A fitted model's guesses for materials that may not exist:

We ran ML-DFT-r2SCAN on the (101) facet of NiPtGe (nickel platinum germanide) (P4/nmm) and found that its E$_{surf}$ is 1.45 J/m2. When amorphous Si72Ta28 oxide is calculated with ML-DFT-r2SCAN (remark: a learned potential made the glass), the predicted bandgap energy with band tails included is 4.21 eV.